Estimates, from a fitted model

Columns: ML-estimated elastic stiffness constant C12 [GPa]; ML-estimated melting temperature [K]; ML-estimated thermal conductivity k [W/m·K]; ML-estimated bulk modulus B [GPa]; ML-estimated formation enthalpy [eV per atom]
Ca0.12Sc0.0047Mn2.43Fe0.4653Al1.98Ge3O12 120 1627 3.50 174 -2.40
Sn0.3Ni0.7 130 1316 24.2 159 -0.22
Zr21Cl25 (R-3c) 35 1244 2.38 46.0 -1.63
Al0.24Ga0.56Co6.32W0.88 170 1477 16.7 211 -0.07
Mo3Sb1.69Te5.31 38 1354 3.28 47.6 -0.29
Ti0.6Mn0.4 49 1601 13.9 126 -0.19
RbCd0.99Cr0.01F3 38 1216 3.08 60 -2.68
Zr0.92Hf0.08 (P63/mmc) 69 1903 16.7 93 -0.08
LiCdF3 48 1099 2.58 69 -2.69
selenium disulfide (SeS2) 5.2 401 2.19 10.8 0.00
Cs2Zn2S3 16 1246 0.94 28.2 -1.26
TaAu3 160 1670 38.2 192 -0.08
Fe0.4Mn0.6 78 1485 13.0 121 -0.04
W0.08Ta0.92C0.961 140 3808 38.9 352 -0.69
InCu 68 784 78 81 -0.07
V0.98Cr0.02 120 2138 37.1 161 -0.04